Surrogate-model predictions

Crystal & Space group & System & Method & Remark & -1/-2 ionization level above the VBM [eV] \\
\hline
monoclinic HfO2 & P21/c & first-neighbour pair formed by In substituting for Hf and an interstitial Fe atom & ML-estimated HSE06 & shallow levels aren't counted & 5.49 \\